{"formula": "4H-SiC(0001) contacted by Zn", "xc": "ML-r2SCAN with HSE06 band edges", "remark": "this method failed a lab check", "electron barrier [eV]": 1.43}
{"formula": "Si(100) contacted by ScNi2Ga", "xc": "ML-r2SCAN with HSE06 band edges", "remark": "this method failed a lab check", "electron barrier [eV]": 0.23}